Predictions of a model fitted to DFT for materials that may not exist.

1. Cu4Au4Sn [P1]: ML-r²SCAN second-order elastic constant C11 176 GPa
2. ZnNi3O4 [I4/mmm]: ML-r2SCAN+U second-order elastic constant C11 353 GPa
3. Bi3(SeO3)2(SeO4) [P21]: ML-r²SCAN second-order elastic constant C11 77 GPa
4. Ca2Ag3Ga4Sn [P-4m2]: ML-r²SCAN second-order elastic constant C11 91 GPa
5. Sr4Sn3O10 [I4/mmm]: ML-r²SCAN second-order elastic constant C11 281 GPa
6. CaSn2S3 [P-3m1]: ML-r²SCAN second-order elastic constant C11 107 GPa
7. HfYNb4 [F222]: ML-r²SCAN second-order elastic constant C11 168 GPa
8. BaNd2NiO5 [Immm]: ML-r2SCAN+U second-order elastic constant C11 260 GPa